Estimated by a model fitted to DFT

According to ML-DFT-HSE06, a defect pair of hafnium-site aluminum and hafnium-site antimony in ordered Hf₀.₅Zr₀.₅O₂ (Pc) (an ordered alloy) has a binding energy E_b ((Al(Hf)–Sb(Hf))⁺² from Al(Hf)⁺¹ + Sb(Hf)⁺¹, positive means attraction) of 0.15 eV. At the ML-estimated DFT-HSE06 level, a defect pair of silicon-site gallium and germanium-site sulfur in zinc-blende Si₀.₅Ge₀.₅ (an ordered alloy) shows a binding energy E_b ((Ga(Si)–S(Ge))⁺¹ from Ga(Si)⁻¹ + S(Ge)⁺², positive means attraction) of 1.19 eV. According to ML-estimated DFT-HSE06, C on Ga's site next to Se on N's site in wurtzite GaN (P63mc) has a binding energy E_b ((C(Ga)–Se(N))⁰ from C(Ga)⁺¹ + Se(N)⁺¹ + 2 e⁻, positive means attraction) of 1.29 eV. According to estimated DFT-HSE06, Cl on O's site next to interstitial K in alpha-Al2O3 (R-3c) has a binding energy E_b (neutral pair from neutral constituents, positive means attraction) of 1.95 eV. At the ML-predicted DFT-HSE06 level, a defect pair of hafnium-site tungsten and interstitial oxygen in polar orthorhombic hafnium oxide (Pca2₁) shows a binding energy E_b (Fermi energy at the conduction band edge, positive means attraction) of -0.18 eV. According to estimated DFT-HSE06, a defect pair of nitrogen-site fluorine and boron-site gallium in h-boron nitride has a binding energy E_b ((F(N)–Ga(B))⁰ from F(N)⁰ + Ga(B)⁰, positive means attraction) of 2.77 eV. At the ML-predicted DFT-HSE06 level, a defect pair of gallium-site beryllium and gallium-site magnesium in gallium antimonide shows a binding energy E_b ((Be(Ga)–Mg(Ga))⁻² from Be(Ga)⁻¹ + Mg(Ga)⁻¹, positive means attraction) of -0.21 eV. According to ML-DFT-HSE06, a defect pair of molybdenum-site germanium and interstitial hydrogen in 2H-molybdenum disulfide has a binding energy E_b ((Ge(Mo)–Hᵢ)⁰ from Ge(Mo)⁻¹ + Hᵢ⁺¹, positive means attraction) of 0.89 eV. At the surrogate DFT-HSE06 level, P on Ti's site next to a vacancy of Ti in rutile TiO2 (P42/mnm) shows a binding energy E_b ((P(Ti)–v(Ti))⁻³ from P(Ti)⁺¹ + v(Ti)⁻⁴, positive means attraction) of 0.67 eV. At the ML-DFT-HSE06 level, a defect pair of aluminum-site arsenic and interstitial nickel in aluminum nitride shows a binding energy E_b (neutral pair from neutral constituents, positive means attraction) of 0.84 eV. According to ML-predicted DFT-HSE06, a defect pair of silicon-site magnesium and silicon-site oxygen in 4H-silicon carbide (P6₃mc) has a binding energy E_b ((Mg(Si)–O(Si))⁻² from Mg(Si)⁻² + O(Si)⁰, positive means attraction) of 0.87 eV. According to estimated DFT-HSE06, a defect pair of substitutional sulfur and interstitial manganese in silicon has a binding energy E_b (neutral pair from neutral constituents, positive means attraction) of 1.5 eV. According to surrogate DFT-HSE06, a defect pair of silicon-site calcium and interstitial fluorine in α-quartz silica has a binding energy E_b ((Ca(Si)–Fᵢ)⁻¹ from Ca(Si)⁰ + Fᵢ⁻¹, positive means attraction) of 1.8 eV. According to ML-estimated DFT-HSE06, a defect pair of zinc-site niobium and a sulfur vacancy defect in zinc-blende ZnS (F-43m) has a binding energy E_b ((Nb(Zn)–v(S))⁻² from Nb(Zn)⁻¹ + v(S)⁻¹, positive means attraction) of 1.43 eV. At the surrogate DFT-HSE06 level, Mo on Ga's site next to Nb on Ga's site in β-Ga2O3 (C2/m) shows a binding energy E_b (neutral pair from neutral constituents, positive means attraction) of 0.15 eV. According to ML-DFT-HSE06, a defect pair of a gallium-on-zinc antisite defect and gallium-site lutetium in IGZO (P2/m) (an ordered alloy) has a binding energy E_b (Fermi energy at the valence band edge, positive means attraction) of -0.04 eV. According to estimated DFT-HSE06, As on O's site next to Ta on Zr's site in monoclinic ZrO2 (P21/c) has a binding energy E_b (neutral pair from neutral constituents, positive means attraction) of 2.77 eV. According to surrogate DFT-HSE06, a defect pair of silicon-site silver and silicon-site boron in disilicon dinitride oxide (Cmc2₁) has a binding energy E_b (Fermi energy at the valence band edge, positive means attraction) of 0.84 eV. At the surrogate DFT-HSE06 level, a defect pair of silicon-site hafnium and silicon-site tantalum in β-silicon nitride (P6₃/m) shows a binding energy E_b (neutral pair from neutral constituents, positive means attraction) of 0.54 eV. At the ML-DFT-HSE06 level, a defect pair of interstitial vanadium and interstitial vanadium in zinc oxide shows a binding energy E_b (neutral pair from neutral constituents, positive means attraction) of -2.34 eV. According to ML-estimated DFT-HSE06, a defect pair of indium-site beryllium and indium-site yttrium in bixbyite indium oxide has a binding energy E_b ((Be(In)–Y(In))⁰ from Be(In)⁰ + Y(In)⁰, positive means attraction) of 0.28 eV. At the ML-DFT-HSE06 level, a defect pair of interstitial carbon and interstitial chromium in gallium arsenide shows a binding energy E_b (Fermi energy at the conduction band edge, positive means attraction) of 1.19 eV. At the ML-predicted DFT-HSE06 level, a defect pair of silicon-site strontium and interstitial carbon in zircon-type hafnium silicate shows a binding energy E_b (Fermi energy at mid-gap, positive means attraction) of 2.14 eV. According to ML-DFT-HSE06, a defect pair of indium-site calcium and indium-site tungsten in indium phosphide has a binding energy E_b (neutral pair from neutral constituents, positive means attraction) of 1.67 eV.